| compound | symmetry | functional | Im ε_inter at ħω = 1.25 eV |
|---|---|---|---|
| tetragonal BeZrGe₄ | P4/mmm | ML-r2SCAN | 39.0 |
| tetragonal LaZr₄Sc₂Pt₇ | P4/mmm | ML-r2SCAN | 20.5 |
| orthorhombic Mg₃Ni₂P₃ | Cmcm | ML-r2SCAN | 12.4 |
| monoclinic Ba₃Mg₂In₄ | C2/m | ML-r2SCAN | 23.3 |
| Ca3Al2In4P2 | Immm | ML-r2SCAN | 19.3 |
| orthorhombic Rh₁₃Ge₃ | Amm2 | ML-r2SCAN | 56.9 |
| cubic GdRuGa₃ | Pm3̄m | ML-r2SCAN | 21.8 |
| orthorhombic Zr₂TaC₃ | Pnma | ML-r2SCAN | 6.4 |